1. AuCuNa2Br6 (P1): ML-r2SCAN+rVV10 predicted minimum vertical band gap in the presence of SOC 0.57 eV
2. Nd2SiO5 (C2/c): ML-r2SCAN meta-GGA compressional wave velocity 5.45 km s⁻¹
3. double perovskite NbAlCa2O6, calculated at 300 K: ML-r2SCAN meta-GGA percentage share of four-phonon interactions in the scattering of heat-conducting phonons 6.8
4. non-crystalline Hf-Y-Al-O (cation ratio Hf:Y:Al = 69:18:13): ML-r2SCAN+rVV10 (remark: a learned potential made the glass) average cation CN 6.22
5. ScBiAl2O6 (P21/c), Va_O⁰ center, O-rich: ML-r2SCAN meta-GGA change in total magnetization 0.00 μ_B
6. Si5H7I3N2 (P-1): ML-r2SCAN+rVV10 ΔE(VB1–VB2) 0.153 eV
7. BaPt2P3 (P21/c): ML-r2SCAN meta-GGA predicted derivative of the smallest direct gap with respect to ln V -0.68 eV
8. CaSi7P10 (P1), La on Ca's site, in the growth that favours it most: ML-r2SCAN with HSE06 band edges (remark: further charges may be stable) defect formation energy ΔHD,q (q = 0, EF = EV) 0.76 eV
9. Pd4Sn6In2Y4La3 (Amm2): ML-r2SCAN meta-GGA reflectance at 650 nm 52.2 %
10. Al2RhLa2 (C2/m): ML-r2SCAN meta-GGA average volume per atom 24.7 Å3/atom
11. Au12PdIr2Mg (Pca21): ML-r2SCAN meta-GGA average volume per atom 16.8 Å3/atom
12. I-42d MgGeAs2(001) on P21/c Ca3WO6(001): ML-r2SCAN+rVV10 with HSE06 band edges conduction band step from Ca3WO6 to MgGeAs2 0.21 eV